Surrogate-model predictions

Formula, Functional, Remark, Result
Fm-3m Ir(100) on Pm-3m KMgH3(110), estimated r2SCAN+rVV10, this method failed a lab check: work of separation, work of separation (WoS) 2.4 J/m2
cubic CdS(110) on top of Dy2O2Te(103), estimated r2SCAN+rVV10, -, work of separation (WoS) 0.7 J/m2
Ag(111) on top of SiC(11−20) (4H structure), estimated r2SCAN+rVV10, this method failed its lab check, interfacial cleavage energy 1.9 J/m2
HoHg(110) on top of Er(0001), estimated r2SCAN+rVV10, -, work of separation (WoS) 2.4 J/m2
KDyS2(0001) on top of AuBr(001), estimated r2SCAN+rVV10, -, work of separation (WoS) 0.3 J/m2
Pm-3m MgPd(111) on Pm-3m ZrRh3(100), estimated r2SCAN+rVV10, -, work of separation (WoS) 3.3 J/m2
Ti5Si4(001) on top of Rb2S(111), estimated r2SCAN+rVV10, this method failed a lab check: work of separation, work of separation (WoS) 0.9 J/m2
PdSi(101) on top of Mo(100), estimated r2SCAN+rVV10, -, work of separation (WoS) 4 J/m2
Pbcn Mo2C(010) on Pm-3m LiTl(110), estimated r2SCAN+rVV10, -, work of separation (WoS) 2.4 J/m2
Ni(111) on top of NaTaO3(001) (orthorhombic perovskite type), estimated r2SCAN+rVV10, this method failed a lab check: a work of adhesion's change between two substrates, interfacial cleavage energy 1.2 J/m2
Pd(111) on top of YGe(001), estimated r2SCAN+rVV10, -, work of separation (WoS) 3.5 J/m2
CrB(010) on top of ScNi2(111), estimated r2SCAN+rVV10, -, work of separation (WoS) 5 J/m2
Sc3InN(110) on top of V2GaC(0001), estimated r2SCAN+rVV10, -, work of separation (WoS) 2.5 J/m2
PdTe(10-10) on top of TaO2(110), estimated r2SCAN+rVV10, -, work of separation (WoS) 0.9 J/m2
I4/mcm Fe2B(001) on Fm-3m ScS(100), estimated r2SCAN+rVV10, -, work of separation (WoS) 2.8 J/m2
Fe2B(101) on top of Sn(101), estimated r2SCAN+rVV10, -, work of separation (WoS) 2.6 J/m2
P6/mmm VB2(10-12) on Pm-3m TiTc(110), estimated r2SCAN+rVV10, -, work of separation (WoS) 4.7 J/m2
Fm-3m BaO(100) on P4/nmm LaCuOSe(102), estimated r2SCAN+rVV10, -, work of separation (WoS) 1 J/m2
Zr(0001) on top of ZrRh3(100), estimated r2SCAN+rVV10, -, work of separation (WoS) 5.7 J/m2
Ta5N6(0001) on top of SrO(100), estimated r2SCAN+rVV10, this method failed a lab check: work of separation, work of separation (WoS) 1.7 J/m2
YGe3(001) on top of CsO(011), estimated r2SCAN+rVV10, this method failed a lab check: work of separation, work of separation (WoS) 0.4 J/m2
Gd2BiO2(001) on top of cubic CdSe(100), estimated r2SCAN+rVV10, this method failed a lab check: work of separation, work of separation (WoS) 1.9 J/m2
PrBr3(11-20) on top of Na3Sb(0001), estimated r2SCAN+rVV10, -, work of separation (WoS) 0.3 J/m2
I-42m Cu2CdSiTe4(001) on F-43m TbNiSb(100), estimated r2SCAN+rVV10, -, work of separation (WoS) 1.3 J/m2